Properties predicted by machine learning for materials that may not exist (not calculations)

We ran ML-r2SCAN+rVV10 with HSE06 band edges on a TaN(100) contact to ML BiOI (remark: this method failed a lab check) and found that its electron barrier is -0.80 eV. When a MoSi2(110) contact to ML PdS2 is calculated with ML-r2SCAN+rVV10 with HSE06 band edges (remark: this method failed a lab check), the electron barrier is 0.67 eV. We ran ML-r2SCAN+rVV10 with HSE06 band edges on a V(110) contact to ML TiS3 (remark: this method failed a lab check) and found that its electron barrier is -0.05 eV. We ran ML-r2SCAN+rVV10 with HSE06 band edges on a Bi(01-12) contact to ML Bi2Te3 (remark: this method failed a lab check) and found that its electron barrier is -0.65 eV. When a HfSiS contact to ML α-In2Se3 (tetrahedral In down) is calculated with ML-r2SCAN+rVV10 with HSE06 band edges (remark: this method failed a lab check), the electron barrier is 0.68 eV. When a Mg(10-10) contact to ML ZrS2 is calculated with ML-r2SCAN+rVV10 with HSE06 band edges (remark: this method failed a lab check), the electron barrier is 0.33 eV. We ran ML-r2SCAN+rVV10 with HSE06 band edges on a PtTe contact to ML ZrS2 (remark: this method failed a lab check) and found that its electron barrier is 0.29 eV. We ran ML-r2SCAN+rVV10 with HSE06 band edges on a 1T-TaS2 contact to ML h-BN (remark: this method failed a lab check) and found that its electron barrier is 3.93 eV. When monolayer SnS on ZrTe2 is calculated with ML-r2SCAN+rVV10 with HSE06 band edges (remark: this method failed a lab check), the electron barrier is 1.76 eV. When an Ir(111) contact to ML arsenene is calculated with ML-r2SCAN+rVV10 with HSE06 band edges (remark: this method failed a lab check), the electron barrier is 0.90 eV. We ran ML-r2SCAN+rVV10 with HSE06 band edges on a Pt(111) contact to ML GeS (remark: this method failed a lab check) and found that its electron barrier is 1.17 eV. We ran ML-r2SCAN+rVV10 with HSE06 band edges on monolayer GaTe on Ca2N (remark: this method failed a lab check) and found that its electron barrier is 0.48 eV. When monolayer MoSSe (Se side down) on In(001) is calculated with ML-r2SCAN+rVV10 with HSE06 band edges (remark: this method failed a lab check), the electron barrier is 0.67 eV. When a Ca2N contact to ML BiOI is calculated with ML-r2SCAN+rVV10 with HSE06 band edges (remark: this method failed a lab check), the electron barrier is -0.73 eV. We ran ML-r2SCAN+rVV10 with HSE06 band edges on monolayer WSSe (S side down) on Y(0001) (remark: this method failed a lab check) and found that its electron barrier is 0.61 eV. We ran ML-r2SCAN+rVV10 with HSE06 band edges on a Ti2CCl2 contact to ML MoS2 (remark: this method failed a lab check) and found that its electron barrier is 0.56 eV. We ran ML-r2SCAN+rVV10 with HSE06 band edges on an Os(10-10) contact to ML SnSe (remark: this method failed a lab check) and found that its electron barrier is 0.55 eV. When monolayer WSSe (Se side down) on Ir(111) is calculated with ML-r2SCAN+rVV10 with HSE06 band edges (remark: this method failed a lab check), the electron barrier is 1.15 eV. When an Ag(111) contact to ML GaSe is calculated with ML-r2SCAN+rVV10 with HSE06 band edges (remark: this method failed a lab check), the electron barrier is 0.59 eV. When a Ni(100) contact to ML SnS is calculated with ML-r2SCAN+rVV10 with HSE06 band edges (remark: this method failed a lab check), the electron barrier is 0.69 eV. When a Zn(10-10) contact to ML GeSe is calculated with ML-r2SCAN+rVV10 with HSE06 band edges (remark: this method failed a lab check), the electron barrier is 0.85 eV. When an IrTe2 contact to ML PtTe2 is calculated with ML-r2SCAN+rVV10 with HSE06 band edges (remark: this method failed a lab check), the electron barrier is 0.74 eV. We ran ML-r2SCAN+rVV10 with HSE06 band edges on a ZrSiTe contact to ML Bi2Se3 (remark: this method failed a lab check) and found that its electron barrier is -0.40 eV. When a ZrC(100) contact to ML BiOI is calculated with ML-r2SCAN+rVV10 with HSE06 band edges (remark: this method failed a lab check), the electron barrier is -0.48 eV. We ran ML-r2SCAN+rVV10 with HSE06 band edges on monolayer GaSe on Td-MoTe2 (remark: this method failed a lab check) and found that its electron barrier is 1.35 eV. We ran ML-r2SCAN+rVV10 with HSE06 band edges on a VN(100) contact to ML PtSe2 (remark: this method failed a lab check) and found that its electron barrier is 0.52 eV. We ran ML-r2SCAN+rVV10 with HSE06 band edges on a Cu(110) contact to ML SnS (remark: this method failed a lab check) and found that its electron barrier is 0.72 eV. We ran ML-r2SCAN+rVV10 with HSE06 band edges on an As(01-12) contact to ML InSe (remark: this method failed a lab check) and found that its electron barrier is 0.43 eV. When a Td-MoTe2 contact to ML WSi2N4 is calculated with ML-r2SCAN+rVV10 with HSE06 band edges (remark: this method failed a lab check), the electron barrier is 1.68 eV. When monolayer SnS2 on Mo(110) is calculated with ML-r2SCAN+rVV10 with HSE06 band edges (remark: this method failed a lab check), the electron barrier is 0.98 eV. When a PdBi2 contact to ML SnS is calculated with ML-r2SCAN+rVV10 with HSE06 band edges (remark: this method failed a lab check), the electron barrier is 0.79 eV. We ran ML-r2SCAN+rVV10 with HSE06 band edges on a Cd(0001) contact to ML h-BN (remark: this method failed a lab check) and found that its electron barrier is 2.42 eV.